Neural-network predictions for possibly hypothetical materials (not first-principles results).

[ML-r2SCAN with hybrid band edges] amorphous Hf0.9Ti0.1O2–Ge7Sn interface (remark: a learned potential made the glass; this method failed a lab check): conduction band offset (CBO, Hf0.9Ti0.1O2 relative to Ge7Sn) = 2.7 eV
[ML-r2SCAN+rVV10 with HSE06 band edges] BaAsSe3 [P2_1/c, no. 14], F-on-Se substitution (FSe) (remark: further charges may be stable): (+/0) level relative to the valence band maximum = 0.9 eV